| compound | symmetry | functional | result |
|---|---|---|---|
| TiMnCaGe$_2$ | P4/nmm | ML-r2SCAN meta-GGA | lead of parallel spins over the best other order -101 meV per magnetic atom |
| Cr3AgN | Imma | ML-r2SCAN meta-GGA | lowest plasma frequency 1.73 eV |